Compound & Space group & System & Functional & Remark & Result \\
\hline
Ta2Eu3CaP2O12 & Pnma, No. 62 & - & ML-r2SCAN+U & - & largest sphere-integrated spin magnetisation 6.74 μB \\
Al2BaSe4 & Cccm, No. 66 & aluminum self-interstitial (Al_i) & ML-DD-RSH-CAM & further charges may be stable & (0/-) charge transition level below the CBM 0.98 eV \\
OsLa7Br12 & R-3, No. 148 & - & ML-r2SCAN+U & - & density of states at the Fermi level 0.221 per eV per atom \\
AuPd3Ag2Sc6Sr6 & P4mm, No. 99 & - & ML-DFT (r2SCAN) & - & unscreened Drude plasma energy 2.26 eV \\
Ni2AuGe3 & P4/mmm & - & ML-DFT (r2SCAN) & - & reflectance at a wavelength of 633 nm 64.3 % \\
Rh6ZrTe & P4/mmm, No. 123 & - & ML-DFT (r2SCAN) & - & ħω_p (max) 4.74 eV \\
nowackiite (Zn3Cu6As4S12) & - & zinc-site vacancy (VZn) & ML-r2SCAN with HSE06 band edges & further charges may be stable & (0/-) charge transition level below the CBM 1.53 eV \\
Pt9Si2Ga & P4/mmm, No. 123 & - & ML-DFT (r2SCAN) & - & imaginary part of the dielectric constant due to interband transitions at 1 eV 20.3 \\
IrRuMn6 & P4/m, No. 83 & - & ML-DFT (r2SCAN) & - & daylight transmittance of a 10 nm film 15.0 % \\
Au2Cu2Nd & I4/mmm, No. 139 & - & ML-DFT (r2SCAN) & - & spectral width of the hyperbolic regime 0.000 eV \\
CoLaBa2Sb3 & Cc, No. 9 & - & ML-DFT (r2SCAN) & - & maximum local magnetic moment 2.00 μB \\
SnCu39ZnLa3Ca6 & Cmmm, No. 65 & - & ML-DFT (r2SCAN) & - & D(E_F) 0.422 per eV per atom \\